Learned estimates of DFT results for real and hypothetical materials (not calculations):

Compound  Theory  Interfacial energy [J/m^2]
TiC–4H-SiC(000-1) interface  ML-r2SCAN  1.11
Gd3Si5 on GaAs(110)  ML-r2SCAN  -0.19
Ti2AlC on 3C-SiC(110)  ML-r2SCAN  0.49
Mo3Ga–InAs(110) interface  ML-r2SCAN  1.48